A fitted model's guesses for possibly hypothetical materials (not calculations).

With ML-r2SCAN+U, we obtain for MnZr2TaO8 (C2/m) (remark: without LO-TO splitting) a maximum zone-center phonon frequency (no LO-TO splitting) of 836 cm-1.
With ML-HSE, we obtain for Cs3WF7 (P4/mbm) an estimated band gap of 2.23 eV.
With ML-r2SCAN with HSE06 band edges, we obtain for a Ni3B/In2AsP (001) stack (remark: this method failed a lab check) an electron injection barrier of 0.05 eV.
With ML-r²SCAN, we obtain for the Cu8Mg (301) surface (I4/mmm) an E_surf of 1.43 J m⁻².
With ML-r²SCAN, we obtain for (Gd,Be)Ox-inserted amorphous SiO2/HfO2 (inserted cations: 75% Gd, 25% Be) (remark: a learned potential made the glass; this method failed a lab check; the HfO2 is largely crystalline) a ΔVT of -0.352 V.
Calculations on the MoN (10-10)/PbSe (100) interface with ML-r2SCAN+rVV10 with HSE06 band edges (remark: this method failed a lab check) yield an electron injection barrier of -0.35 eV.
With ML-r2SCAN+rVV10, we obtain for GeFeS2 (P-4m2) (remark: without LO-TO splitting) a maximum zone-center phonon frequency (no LO-TO splitting) of 333 cm-1.
With ML-r²SCAN, we obtain for La6Bi3O2 (I4/mmm) a ρ(300 K) of 73 μΩ-cm.
Calculations on the (010) surface of K12Gd2As7O23 (P-1) (from the bulk band edges) with ML-r²SCAN yield an ionization potential of 3.39 eV.
Calculations on amorphous 71B2O3–29K2O (mol%) with ML-r2SCAN with HSE06's shift (remark: a learned potential made the glass; this method failed a lab check) yield an estimated optical band gap Eg from the Tauc plot of 6.70 eV.
Calculations on the Ag (100)/Ba2MgWO6 (100) interface with ML-r2SCAN+rVV10 with HSE06 band edges (remark: this method failed a lab check) yield an electron injection barrier of 0.76 eV.
With ML-HSE06 with spin–orbit coupling, we obtain for In0.0625Al0.9375As0.25Sb0.75/AlAs1−xSbx (x = 0.75), strained to GaSb (001) (remark: this method failed a lab check) a valence band step from AlAs0.25Sb0.75 to In0.0625Al0.9375As0.25Sb0.75 of 0.02 eV.
Calculations on the Al_{Mg} defect in ordered Mg0.75Zn0.25Se (P-43m) (growth conditions giving the lowest defect formation energy) with ML-r2SCAN+rVV10 with HSE06 band edges (remark: further charges may be stable) yield a formation energy with the Fermi level at midgap of -0.47 eV.
With ML-r²SCAN, we obtain for Ca4Al3Zn3Au2 (Cmmm) an estimated band gap of 0.00 eV.
Calculations on Ce3Fe2Si2 (Pbcm) with ML-r²SCAN yield a formation energy per atom of -0.43 eV atom⁻¹.
With ML-r²SCAN, we obtain for Ca5Cu6Ag4Sn5Ge10 (P-3m1) a rigidity modulus of 29.3 GPa.
With ML-r²SCAN, we obtain for Ca3Ti2O7 (P-3m1) a rigidity modulus of 84 GPa.
Calculations on the V_{P} defect in B22P3S4 (P-3m1) (growth conditions giving the lowest defect formation energy) with ML-r2SCAN+rVV10 with HSE06 band edges (remark: further charges may be stable) yield a formation energy with the Fermi level at midgap of 4.18 eV.
Calculations on a Ti3SiC2/InAlAs2 (001) stack with ML-r2SCAN with HSE06 band edges (remark: this method failed a lab check) yield an electron injection barrier of 0.42 eV.
Calculations on MgS/In0.125Al0.125Ga0.75As, strained to InP (001) with ML-HSE06 with spin–orbit coupling (remark: this method failed a lab check) yield a conduction band step from MgS to In0.125Al0.125Ga0.75As of -0.86 eV.
With ML-HSE, we obtain for the K_{i} defect in K2TlSb (Fm-3m) (remark: further charges may be stable) a charge-state transition level (0/+1) referenced to the VBM of 1.01 eV.
With ML-r2SCAN+rVV10, we obtain for Re(0001) on HfO2(100) (polar orthorhombic hafnia structure) (remark: this method failed a lab check) a W_sep of 1.76 J m⁻².
With ML-r2SCAN+rVV10, we obtain for amorphous Ta64Pd26Zr10 oxide (remark: a learned potential made the glass) a Young's modulus of elasticity of 90 GPa.
With ML-r²SCAN, we obtain for YZr4Se8 (R-3m) a formation energy per atom of -1.69 eV atom⁻¹.
Calculations on the IrC (100) surface (Fm-3m) with ML-r²SCAN yield an E_vac − EF of 4.99 eV.
Calculations on Pd4Ag7Au (P-1) with ML-r2SCAN+rVV10 yield a rigidity modulus of 42.4 GPa.
With ML-r²SCAN, we obtain for Y12NiPd2Pt3 (C2/m) a bulk modulus K of 65 GPa.
Calculations on amorphous N44Fe28Si28 (ρ = 2.682 g/cm³) with ML-r2SCAN+rVV10 (remark: a learned potential made the glass) yield a ΔE_form of -0.54 eV atom⁻¹.
With ML-HSE, we obtain for the Ag2CoF4 (11-1) surface (P2_1/c) (from the bulk band edges) an ionization potential of 6.96 eV.
With ML-r²SCAN, we obtain for (P,Ti)Ox-inserted amorphous SiO2/HfO2 (inserted cations: 50% P, 50% Ti) (remark: a learned potential made the glass; this method failed a lab check; the HfO2 is largely crystalline) a ΔVT of -0.310 V.
With ML-r2SCAN+rVV10, we obtain for the 1L arsenene/AuAl2 (111) interface an unrelaxed work of separation W_sep of 0.78 J m⁻².
Calculations on (Nd,V)Ox-inserted amorphous SiO2/HfO2 (inserted cations: 75% Nd, 25% V) with ML-r²SCAN (remark: a learned potential made the glass; this method failed a lab check; the HfO2 is largely crystalline) yield a ΔVT of -0.436 V.